## Ag (110) (Fm-3m)/InGaSb₂ (100) (P-4m2) [zincblende (110)] interface
ML-r²SCAN+rVV10 with HSE06 band edges results
remark: this method failed a lab check
electron barrier: 0.08 eV